These calculated values have been blurred a little, so none is exact

Compound  Case  Method  Result
gallium(III) nitride  Be$_{\mathrm{i}}$–P$_{\mathrm{N}}$  approximate HSE06  binding energy (isolated defects minus complex) for (P$_{\mathrm{N}}$–Be$_{\mathrm{i}}$)$^{2+}$ formed from P$_{\mathrm{N}}^{0}$ + Be$_{\mathrm{i}}^{2+}$ 0.39 eV
silicon  Bi$_{\mathrm{Si}}$–Au$_{\mathrm{Si}}$  approximate HSE06  binding energy (isolated defects minus complex) for (Au$_{\mathrm{Si}}$–Bi$_{\mathrm{Si}}$)$^{+}$ formed from Au$_{\mathrm{Si}}^{0}$ + Bi$_{\mathrm{Si}}^{+}$ 0.4 eV